Estimates, from a fitted model

# ML-estimated band gap [eV]; ML-estimated incompressibility [GPa]; ML-estimated melting point [K]; ML-estimated Debye temperature [K]
K3Pr0.98Ce0.02P2O8 = 7.29, 57, 1536, 397
NaAs = 1.11, 26, 859, 242
Ba₀.₀₃Sr₀.₉₇Cu₂O₂ = 3.32, 80, 1541, 287
Li₀.₄₂Ag₀.₅₈InS₂ = 2.30, 49, 1216, 232
Si₀.₉B₀.₁ = 0.88, 100, 1285, 618
Y3PbGaS7 = 2.33, 66, 1499, 282
KCl₀.₉₇Br₀.₀₃ = 8.22, 18, 1011, 227
Cs₀.₅₅Rb₀.₄₅SnI₃ = 1.41, 13, 674, 115
Y₄TiSe₃.₆Te₀.₄O₄ = 0.31, 75, 1865, 296
AgCuGa₂Se₄ = 1.66, 58, 1184, 228
TiNi₀.₉₅Co₀.₀₅W₀.₀₂₈O₃ = 2.42, 190, 1871, 585
RuBa₂GdCu₂O₈ (space group P4/mbm) = 0.95, 110, 1601, 377
Ag₂Sn₂HgSe₅S = 1.26, 36, 891, 158
ZnTeSb0.0085Bi0.0015 = 2.21, 49, 1492, 223
Ta₂Hg₀.₉₂Cd₀.₀₈Se₂S₄ (space group C2/m) = 0.75, 43, 1305, 183
K₂ZrN₂ = 2.24, 54, 1292, 321
Sr₂Ni₀.₉₆Mg₀.₀₄WO₆ = 3.19, 150, 2193, 422
Sr₃Ge(SbS₄)₂ = 1.90, 37, 1169, 245
Rb₂Se₃Sb₈ = 1.15, 20, 742, 152
NaSm(VS₃)₂ = 0.72, 54, 1332, 290
Lu₀.₃Er₀.₇VO₄ = 3.66, 140, 1987, 413
CsV₄Ag₁₁O₁₆ = 2.09, 64, 1037, 203
As₄Sr₉S₁₄.₉Se₀.₁ = 2.57, 38, 1391, 256
In₁.₈Cu₀.₀₇Se₂.₉₃ = 1.45, 33, 1171, 182